Estimates for ideal, clean interfaces

Compound; Method; Remark; Result
Fm-3m PrH2(110) on I4/mmm HfH2(112); ML-predicted r2SCAN+rVV10; -; work of separation per unit area 1.6 J/m^2
film of NaCl(110) on Si(110); ML-predicted r2SCAN+rVV10; -; work of separation per unit area 0.6 J/m^2
film of Sr(111) on AlF3(11−20); ML-predicted r2SCAN+rVV10; this method failed a lab check: a work of adhesion's change between two substrates; interface separation energy 0.6 J/m^2
film of Ra(110) on Tc(0001); ML-predicted r2SCAN+rVV10; -; work of separation per unit area 2.1 J/m^2
Pm-3m ZrRh3(100) on I-42d AgAlS2(110); ML-predicted r2SCAN+rVV10; this method failed a lab check: work of separation; work of separation per unit area 2.3 J/m^2
film of LaPt2(110) on BAs(110); ML-predicted r2SCAN+rVV10; this method failed a lab check: work of separation; work of separation per unit area 2.2 J/m^2
film of PbCl2(001) on SnTe(111); ML-predicted r2SCAN+rVV10; -; work of separation per unit area 0.4 J/m^2
film of Zr2Ni(101) on Mg(10-10); ML-predicted r2SCAN+rVV10; -; work of separation per unit area 2.2 J/m^2
film of FeAl6(001) on SrSe(100); ML-predicted r2SCAN+rVV10; this method failed a lab check: work of separation; work of separation per unit area 0.7 J/m^2
film of B13C2(0001) on ScPd3(111); ML-predicted r2SCAN+rVV10; -; work of separation per unit area 4.2 J/m^2
film of rhombohedral LaAlO3(10-14) on InNbO4(110); ML-predicted r2SCAN+rVV10; -; work of separation per unit area 2.1 J/m^2
film of Ta2N(10-10) on MgGeN2(010); ML-predicted r2SCAN+rVV10; this method failed a lab check: work of separation; work of separation per unit area 3.8 J/m^2
film of WC(10-11) on Ba2PbO4(112); ML-predicted r2SCAN+rVV10; this method failed a lab check: work of separation; work of separation per unit area 3.2 J/m^2
film of Mo2B(101) on FeSn(10-10); ML-predicted r2SCAN+rVV10; -; work of separation per unit area 3.3 J/m^2
film of Pb(110) on K3AuO(110); ML-predicted r2SCAN+rVV10; this method failed a lab check: work of separation; work of separation per unit area 0.6 J/m^2
film of NiSi2(110) on Mo2B(001); ML-predicted r2SCAN+rVV10; -; work of separation per unit area 4.2 J/m^2
film of Ag(111) on Mo2N(001); ML-predicted r2SCAN+rVV10; this method has passed no lab check, and failed one on pairs that react; interface separation energy 2.3 J/m^2
film of Co2MnAl(110) on ZrC(100); ML-predicted r2SCAN+rVV10; -; work of separation per unit area 3 J/m^2
I4/mmm Y2BiO2(103) on P-4m2 Si3Ge(210) [diamond structure (310)]; ML-predicted r2SCAN+rVV10; this method failed a lab check: work of separation; work of separation per unit area 1.4 J/m^2
I4/mmm ZrAl3(001) on P6/mmm SrAg5(0001); ML-predicted r2SCAN+rVV10; -; work of separation per unit area 2.3 J/m^2
film of CuMnAs(100) on Mo(100); ML-predicted r2SCAN+rVV10; -; work of separation per unit area 3.6 J/m^2
film of Al(111) on Ni3P(101); ML-predicted r2SCAN+rVV10; -; work of separation per unit area 3.3 J/m^2
film of VRh3(110) on YTaO4(001); ML-predicted r2SCAN+rVV10; this method failed a lab check: work of separation; work of separation per unit area 1.6 J/m^2
Fd-3m CoCr2O4(110) on F-43m GaAs(110); ML-predicted r2SCAN+rVV10; -; work of separation per unit area 1.3 J/m^2